- Li3TlCl6 (C2): ML-r2SCAN+rVV10 estimated band gap E$_{g}$ 2.8 eV
- Be2(BO3)(NO3) (P21): ML-r²SCAN estimated band gap E$_{g}$ 4.0 eV
- GaNi$_{9}$Cr$_{2}$ (P4/mmm): ML-r2SCAN, quasi-harmonic to first order r²SCAN orientation-averaged coefficient of linear thermal expansion at room temperature 11 10⁻⁶/K
- Co(0001)/ML TiS$_{3}$: ML-r2SCAN+rVV10 work of separation without relaxation 2.5 J/m^2
- C$_{20}$H$_{20}$F$_{6}$O$_{4}$AsSe$_{12}$ (P$\bar{1}$), F–O antisite pair, charge: 0: ML-r2SCAN+rVV10 formation energy of a close antisite pair 2.0 eV
- Pm-3m HfRu(110) on Cmcm BaZnOS(110), fit 3: ML-r2SCAN+rVV10 with HSE06 band edges (remark: this method failed a lab check) electron barrier height 1.4 eV
- CuCdCa$_{2}$O$_{4}$ (001) surface (P1): ML-r²SCAN IP 3.9 eV
- Sn$_{2}$AgNaBr$_{6}$ (P1): ML-r2SCAN+rVV10 hole effective mass m$_{p}$* 1.2 mₑ
- Ta4Nb3Co6 (R-3m): ML-r2SCAN, quasi-harmonic to first order r²SCAN orientation-averaged coefficient of linear thermal expansion at room temperature 7 10⁻⁶/K
- CrSbO$_{4}$ (Cmmm), at T = 300 K: ML-r2SCAN+U k$_{L}$ (no isotope scattering) 58 W m⁻¹ K⁻¹
- cubic MgAg(100)/cubic SrTiO$_{3}$(100) interface: ML-r2SCAN+rVV10 (remark: this method failed a lab check) work of separation 1.8 J/m^2
- Ca2SiSe4 (Pnma), Al on Si's site: ML-r2SCAN+rVV10 with HSE06 band edges (remark: further charges may be stable) transition level ε(+1/0) measured from the VBM 0.4 eV
- GaN–a-Ti$_{0.8}$Ca$_{0.2}$O$_{1.8}$ interface: ML-r2SCAN with hybrid band edges (remark: a learned potential made the glass; this method failed a lab check) conduction band offset (barrier for electrons) 0.9 eV
- TaNb2N3 (P-6m2), (10-11) surface: ML-r²SCAN surface energy 2.9 J/m^2
- In$_{2}$Ge$_{2}$O$_{7}$ (P2$_{1}$/c): ML-r2SCAN, quasi-harmonic to first order r²SCAN orientation-averaged coefficient of linear thermal expansion at room temperature 4 10⁻⁶/K
- a-B$_{3}$H (ρ = 2.340 g/cm³): ML-r2SCAN+rVV10 (remark: a learned potential made the glass) Young's modulus (Y) 351 GPa
- NdCrOS2 (C2/m), at 300 K: ML-r²SCAN k$_{L}$ (no isotope scattering) 9 W m⁻¹ K⁻¹
- Ni$_{3}$Cr$_{2}$LuO$_{9}$ (P$\bar{6}$c2): ML-r2SCAN+U shear modulus μ 90 GPa
- Mg16Hf7TcO32 (C2/m): ML-r²SCAN electron band mass 16 mₑ
- In$_{2}$ZnS$_{4}$ (Fd$\bar{3}$m): ML-r2SCAN, quasi-harmonic to first order r²SCAN orientation-averaged coefficient of linear thermal expansion at room temperature 9 10⁻⁶/K
- IrSrO$_{3}$ (Pnma): ML-r²SCAN direction-averaged coefficient of linear thermal expansion (CLTE) at room temperature 7 10⁻⁶/K
- Ge$_{3}$N$_{4}$ (P31c), Ni$_{Ge}$: ML-r2SCAN with HSE06 band edges (remark: further charges may be stable) transition level ε(0/−1) measured from the VBM 1.2 eV
- a-TeBiO$_{x}$ (Te:Bi = 78:22): ML-r2SCAN+rVV10 (remark: a learned potential made the glass) Young's modulus (Y) 42 GPa
- SnCdAg$_{2}$Se$_{2}$S$_{2}$ (C2), P$_{S}$: an ML model of the study of a defect (r2SCAN+rVV10, against HSE06's band edges) (remark: further charges may be stable) E$_{form}$ (mid-gap Fermi level, growth conditions favoring the defect) 1.5 eV